Estimated by a model fitted to DFT

* full-Heusler Co₂FeAl(111) on top of hexagonal Ti₂InN(0001): surrogate r2SCAN+rVV10 work of separation 4.9 J m⁻²
* tetragonal Zr₃Si(110) on top of MgCu2-type ZrW₂(110): surrogate r2SCAN+rVV10 work of separation 5 J m⁻²
* rhombohedral B₁₃C₂(0001) on top of 3C-Ag(111): surrogate r2SCAN+rVV10 work of separation 2.2 J m⁻²
* cubic FeRh(110) on top of H-phase Ti₂AlN(0001): surrogate r2SCAN+rVV10 work of separation 4.7 J m⁻²